{"compound": "Cu5AuGe5BO18", "space_group": "P1", "method": "ML-DFT-HSE06", "estimated bandgap energy [eV]": 3.24}
{"compound": "Ca₃MgSiPd₂Se₈", "space_group": "P2/m", "method": "ML-DFT-HSE06", "estimated bandgap energy [eV]": 1.12}
{"compound": "Al0.0625Ga0.9375As0.3125P0.6875/Al0.5Ga0.5As on GaAs(110)", "method": "ML-HSE06+SOC", "remark": "this method failed a lab check", "valence-band edge of the first layer above that of the second layer [eV]": 0.04}
{"compound": "In2TeS2", "space_group": "Immm", "method": "ML-DFT-HSE06", "static dielectric constant": 17.4}
{"compound": "non-crystalline B₂O₃-MgO (46 mol% B₂O₃, balance MgO)", "method": "ML-r2SCAN+rVV10", "remark": "a learned potential made the glass", "gravimetric density [g/cc]": 2.43}
{"compound": "Al4GeS8", "space_group": "C2/c", "method": "ML-r2SCAN+rVV10", "remark": "without LO-TO splitting", "top zone-centre optical mode [cm^-1]": 482}
{"compound": "non-crystalline As₃₁Ge₂₆S₃₁Si₁₂", "method": "an ML model of a learned potential", "specific mass [g/cc]": 3.52}
{"compound": "MgSiO₃", "space_group": "R3̄", "system": "(011̄2) slab", "method": "an ML model of the study of adsorption in HSE06 (starting from r2SCAN's structures)", "fluorine adsorption energy calculated with the HSE06 hybrid functional [eV]": 1.32}
{"compound": "In0.5Al0.5As0.9375P0.0625/AlAs0.0625Sb0.9375 on InP(110)", "method": "ML-HSE06+SOC", "remark": "this method failed a lab check", "valence-band edge of the first layer above that of the second layer [eV]": -0.76}
{"compound": "Ba₆Hf₅TiO₁₈", "space_group": "Cmmm", "method": "ML-r2SCANh", "enthalpy of formation [eV/atom]": -3.64}
{"compound": "Sb8Se3", "space_group": "R-3m", "system": "(0001) surface", "method": "ML-DFT-PBEsol", "surface energy per unit area [J m⁻²]": 0.20}
{"compound": "AlZr₃N₅", "space_group": "P1̄", "method": "ML-DFT-r2SCAN", "estimated bandgap energy [eV]": 1.27}
{"compound": "tetragonal ZnSnAs₂(110) deposited on cubic ThO₂(110)", "method": "ML-r2SCAN+rVV10 with HSE06 band edges", "valence-band edge of the film above that of the substrate [eV]": 3.25}
{"compound": "Ag", "system": "isolated Ir solute atom", "method": "ML-DFT-r2SCAN", "solution energy E_sol (elemental solute reference) [eV]": 1.64}
{"compound": "Ca₆SiGe₂Se₁₂", "space_group": "Pnma", "method": "ML-DFT-HSE06", "estimated bandgap energy [eV]": 2.50}
{"compound": "non-crystalline SiO₂-MgO-Sc₂O₃ (34.6 mol% MgO and 11.7 mol% Sc₂O₃, balance SiO₂)", "method": "ML-DFT-r2SCAN", "remark": "a learned potential made the glass", "E_form [eV/atom]": -3.09}
{"compound": "Ga₂WB₆", "space_group": "P6/mmm", "method": "ML-DFT-r2SCAN", "estimated bandgap energy [eV]": 0.00}
{"compound": "Mg₃Co₃N₅", "space_group": "R3m", "method": "ML-DFT-HSE06", "estimated bandgap energy [eV]": 0.30}
{"compound": "SrCaU₂O₈", "space_group": "P2/m", "system": "300 K", "method": "ML-DFT-r2SCAN", "κL (isotopically pure) [W/m-K]": 4.9}
{"compound": "Sr₂Pd₂Ga₃Sn", "space_group": "P3m1", "method": "ML-DFT-r2SCAN", "modulus of rigidity (G) [GPa]": 27.7}
{"compound": "LaMgPd₂Ga₂", "space_group": "P3̄m1", "system": "neutral lanthanum vacancy, La-rich chemical potentials", "method": "ML-DFT-r2SCAN", "formation energy [eV]": 3.74}
{"compound": "orthorhombic YF₃(111) deposited on monoclinic LuNbO₄(110)", "method": "ML-r2SCAN+rVV10 with HSE06 band edges", "valence-band edge of the film above that of the substrate [eV]": -3.14}
{"compound": "non-crystalline Al₀.₄₇Mg₀.₂₁Ca₀.₂Si₀.₁₂OxNy (N/(N+O) = 0.31)", "method": "ML-r2SCAN+rVV10", "remark": "a learned potential made the glass", "gravimetric density [g/cc]": 2.95}
{"compound": "K₂HgSnSe₄", "space_group": "I4̄2m", "method": "ML-r2SCAN+rVV10", "remark": "without LO-TO splitting", "top zone-centre optical mode [cm^-1]": 242}